Estimates, from a fitted model

# ML-estimated nanoindentation hardness [GPa]; ML-estimated bulk modulus [GPa]; ML-estimated atomic volume [Å^3]; ML-estimated Debye temperature [K]; ML-estimated formation energy [eV per atom]
Li2CdGe0.5Si0.5 3.0 45.2 16.9 328 -0.30
LuO6 2.8 29.9 14.1 259 -1.1
PtSe2O8 4.6 37.1 13.7 286 -0.62
Nd0.24Ta0.76B2 28 254 10.1 646 -0.70
Ti0.6Zr0.4B2 24 241 9.2 1062 -1.1
TiTe0.3Pt0.7 5.7 148 17.5 273 -0.8
CrNiC2 13 215 8.8 636 0.03
NbZrHo 1.9 78 24 207 -0.05
MnCrPt 4.0 153 14.3 333 -0.34
Fe2S3 3.0 62 15.9 376 -0.54
Mn3AsC3N5 4.0 68 14.1 346 -0.09
MnCuNiN 4.4 139 11.0 354 -0.14
Ti0.1Ni0.9GeS 5.4 102 15.6 396 -0.47
Tl2Sn(AlS3)2 1.2 22.8 26 191 -0.9
Ti0.62Hf0.38C 27 238 11.4 696 -1.0
EuSeF 3.2 76 19.6 251 -3.0